Calculated results with some random noise added

| compound | space group | system | method | remark | result |
|---|---|---|---|---|---|
| monoclinic HfO2 | P21/c | C-on-O substitution as a nearest neighbour of C occupying one O site | approximate HSE06 | a level of C_O–C_O may be missing | binding energy (positive if they attract) (Fermi level at mid-gap) 6.13 eV |
| wurtzite ZnO | P63mc | complex of Cu replacing a Zn atom and a vacancy on the O site | approximate HSE06 | - | position of the +1/-1 level above the VBM 1.53 eV |
| monoclinic ZrO2 | - | C substituting for O as a nearest neighbour of the C_O substitutional defect | approximate HSE06 | a level of C_O–C_O may be missing | location of ε(+2/+1) above the valence band edge 3.32 eV |
| Si | Fd-3m | -1 state of the C_Si-V_Si pair, diamond-cubic, unpaired electrons: 1 | approximate HSE06 | - | long-range migration barrier (in all three dimensions) 2.62 eV |
| cubic BN | - | O-on-N substitution adjacent to a vacancy on the B sublattice | approximate HSE06 | - | ε(+1/0) referenced to the valence band edge 0.74 eV |
| InGaZnO4 | P2/m | 1NN complex of the O monovacancy with N on the O sublattice, an ordered alloy | approximate HSE06 | N_O–v_O(+6) may not be converged; the host may rearrange around N_O–v_O(+4); N_O–v_O(+4) may not be converged | location of ε(+6/+4) above the valence band edge 0.78 eV |
| beta-Ga2O3 | - | nearest-neighbor pair of Zr at a Ga site and a Ge_Ga substitution | approximate HSE06 | - | binding energy, neutral complex from neutral partners -0.71 eV |
| bixbyite Sc2O3 | - | interstitial Fe [+1], unpaired electrons: 3 | approximate r2SCAN | - | migration barrier (in all three dimensions) 1.43 eV |
| HfSiO4 | I41/amd | B_Si-Y_Hf complex | approximate HSE06 | - | -1/-2 level, VBM-referenced 1.77 eV |
| alpha-Al2O3 | R-3c | Ca on Al's site next to Hf on Al's site | approximate HSE06 | - | association energy for Ca_Al(-1) + Hf_Al(-1) → Ca_Al–Hf_Al(-2) 0.29 eV |
| cubic Y2O3 | - | N_O-V_Y pair | approximate HSE06 | N_O–v_Y(-4) may not be converged | complex binding energy with E_F at the conduction band's bottom -1.57 eV |
| HfZrO4 | Pc | nearest-neighbor pair of Y in place of one Zr atom and F replacing an O atom, an ordered alloy | approximate HSE06 | - | +1/0 charge-state transition energy above the VBM 0.21 eV |
| wurtzite GaN | - | substitutional S on the N site next to a single S atom replacing N | approximate HSE06 | - | binding energy for E_F pinned at the conduction band's bottom -0.68 eV |
| In2O3 | - | interstitial Mo atoms, q = +3, bixbyite, unpaired electrons: 3 | approximate HSE06 | At the lowest form or the saddle a carrier is only weakly bound, and spreads over much of the supercell | migration barrier (in all three dimensions) 2.05 eV |
| β-Si3N4 | - | nearest-neighbour configuration of substitutional P on the Si site and Ge occupying one Si site | approximate HSE06 | - | binding energy (positive if they attract) (Ge_Si(0) + P_Si(-1) → Ge_Si–P_Si(-1)) -0.34 eV |
| Ge | - | H_i, q = +1, diamond-cubic | approximate r2SCAN | - | migration enthalpy (in all three dimensions) 0.11 eV |
| GaP | F-43m | Ca migration by the interstitial mechanism, zinc-blende, charge +2 | approximate r2SCAN | - | activation energy for migration (in all three dimensions) 1.05 eV |
| 4H-SiC | - | complex of the Al-on-Si substitution and substitutional Sc on the Si site at nearest-neighbour separation | approximate HSE06 | - | charge transition level (-1/-2) below the conduction band minimum 1.68 eV |
| wurtzite AlN | - | Ca substituting for Al and Ca at a site normally held by Al side by side | approximate HSE06 | - | binding energy of the complex formed via Ca_Al(0) + Ca_Al(+1) → Ca_Al–Ca_Al(+1) 0 eV |
| fcc Au | - | Co_Au + V_Au complex | approximate r2SCAN | - | long-range migration barrier (in all three dimensions) 0.59 eV |
| GeO2 | - | interstitially diffusing Hf with charge +4, α-quartz | approximate r2SCAN | - | kinetic barrier to long-range diffusion (along [0 0 1]) 1.15 eV |
| low quartz (SiO2) | - | extra Cu atom between lattice sites paired with Zr occupying one Si site at nearest-neighbour distance | approximate HSE06 | the host may rearrange around Zr_Si–Cu_i(-1) | energy of the +1/-1 transition above the valence band top 5.56 eV |